# Approximate values from a learned model for known or invented materials (not calculations)

Calculations on amorphous SiO2/HfO2 with an oxide layer of 50% Sm and 50% Tm with ML-r²SCAN (remark: a learned potential made the glass; this method failed a lab check; the HfO2 is largely crystalline) yield a threshold shift of -0.375 V. With ML-r2SCAN with HSE06 band edges, we obtain for the ZnS(001)–CaAl<sub>2</sub> interface (remark: this method failed a lab check) an electron barrier of 0.74 eV.